compound  space group  case  functional  remark  (0/+1) thermodynamic transition level above the valence band edge [eV]
K3Cd2ZnF9  P-3m1  F vacancy  ML-r²SCAN with HSE06 band edges  further charges may be stable  4.4